Estimated by a model fitted to DFT

ML-estimated r2SCAN+rVV10 predicts that Ni₂Si(100)/Zn₃Mo₂O₉(101) (remark: this method failed a lab check: work of separation) has a work of separation of 1.41 J/m².
ML-estimated r2SCAN+rVV10 predicts that tetragonal GeO₂(100)/LaSF(001) has a work of separation of 0.29 J/m².
ML-estimated r2SCAN+rVV10 predicts that Ir(001) on Zr-ended ZrB2(0001) (aluminium diboride structure) (remark: this method has passed no lab check, and failed one on pairs that react) has a work of separation of 6.74 J/m².
ML-estimated r2SCAN+rVV10 gives SrS₂(001)/NaRhO₂(101̄4) a work of separation of 1.04 J/m².
ML-estimated r2SCAN+rVV10 predicts that CuAu(101)/BaGeO₃(001) (remark: this method failed a lab check: work of separation) has a work of separation of 0.88 J/m².
ML-estimated r2SCAN+rVV10 gives Nb(110) on a lithiophosphate-structured Li₃PO₄(110) substrate (remark: this method failed a lab check: a work of adhesion's change between two substrates) a work of separation of 0.72 J/m².
ML-estimated r2SCAN+rVV10 predicts that CuZn(110) on CaWO4(112) (scheelite structure) (remark: this method failed a lab check: a work of adhesion's change between two substrates) has a work of separation of 0.55 J/m².
ML-estimated r2SCAN+rVV10 gives Sr(0001)/Sm₂O₂S(0001) (remark: this method failed a lab check: work of separation) a work of separation of 1.17 J/m².
ML-estimated r2SCAN+rVV10 gives tetragonal YSi₂(101)/Sc₅Ge₃(101̄0) a work of separation of 2.48 J/m².
ML-estimated r2SCAN+rVV10 gives Ag(111)/Pt₃Ge(101) a work of separation of 2.6 J/m².
ML-estimated r2SCAN+rVV10 predicts that Ir(001) on an α-MoB-structured MoB(110) substrate (remark: this method has passed no lab check, and failed one on pairs that react) has a work of separation of 5.15 J/m².
ML-estimated r2SCAN+rVV10 gives ZrSiS(001)/triclinic HfZrO₄(001) [baddeleyite (001)] (remark: this method failed a lab check: work of separation) a work of separation of 1.87 J/m².
ML-estimated r2SCAN+rVV10 gives C2/m Ni3Sn4(001) on R-3m TlSbTe2(01-12) (remark: this method failed a lab check: work of separation) a work of separation of 0.94 J/m².
ML-estimated r2SCAN+rVV10 gives ZrN(100)/AlP(110) (remark: this method failed a lab check: work of separation) a work of separation of 1.2 J/m².
ML-estimated r2SCAN+rVV10 gives B₁₃C₂(011̄2)/Sb₂Te(0001) a work of separation of 1.64 J/m².
ML-estimated r2SCAN+rVV10 gives Pm-3m HfRu(111) on P6/mmm VB2(10-12) a work of separation of 4.45 J/m².